Estimated by a model fitted to DFT

At the surrogate HSE06 level, the nearest-neighbour configuration of the In_Hf substitutional defect and a vacancy left by a missing O atom in HfO2 in Pca21 shows a binding energy for all-neutral constituents of 4.03 eV.
According to ML-HSE06, one Lu atom in place of a host Ga atom adjacent to Mn substituting for Ga in monoclinic Ga2O3 has a binding energy (positive if they attract) (Lu_Ga(0) + Mn_Ga(0) → Lu_Ga–Mn_Ga(0)) of 0.12 eV.
At the estimated HSE06 level, a complex of Sb occupying one Si site and one Ag atom in place of a host Ge atom at nearest-neighbour separation in SiGe, ordered as zinc blende (the real alloy is random) shows a binding energy associated with Ag_Ge(-2) + Sb_Si(+1) → Ag_Ge–Sb_Si(-1) of 1.02 eV.